formula	symmetry	functional	interband ε2 (1.25 eV)
monoclinic Zr$_3$Co$_3$Si (zirconium cobalt silicide)	C2/m	ML-DFT-r2SCAN	37.3
tetragonal Ba$_2$La$_4$Bi$_3$N$_2$ (barium lanthanum bismuth nitride)	I4/mmm	ML-r2SCAN+rVV10	3.35
orthorhombic Pd$_8$Y$_2$Ge (palladium yttrium germanide)	Immm	ML-DFT-r2SCAN	25.7
tetragonal Ni$_7$Si$_2$As	I4/mmm	ML-DFT-r2SCAN	33.3
Ti8CoPd3	P4/mmm	ML-DFT-r2SCAN	33.8
LaGa4	I4/mmm	ML-DFT-r2SCAN	37.5
monoclinic SbAs$_2$Te$_2$	C2/m	ML-r2SCAN+rVV10	20.1
orthorhombic Sr-Au-Al compound SrAu$_2$Al	Pnma	ML-DFT-r2SCAN	30.0
trigonal Zr$_4$In$_2$C$_3$Bi$_2$	P$\bar{3}$m1	ML-DFT-r2SCAN	26.4
orthorhombic Pt-Rh-Al compound Pt$_2$RhAl	Fmmm	ML-DFT-r2SCAN	37.1
orthorhombic Ba-Mg-Ag compound Ba$_6$MgAg$_5$	Immm	ML-DFT-r2SCAN	5.06
Y2Pd2LiAl	Ibam	ML-DFT-r2SCAN	26.4
monoclinic Ir-In compound Ir$_2$In$_3$	C2/c	ML-DFT-r2SCAN	22.8
monoclinic La-Sc-Ga compound La$_3$Sc$_4$Ga$_7$	C2/m	ML-DFT-r2SCAN	32.7
tetragonal Ba-Au-Ga-Sn compound BaAu$_2$GaSn	P4/nmm	ML-DFT-r2SCAN	25.9
orthorhombic Sc$_2$Si$_7$ (scandium silicide)	Cmcm	ML-DFT-r2SCAN	39.2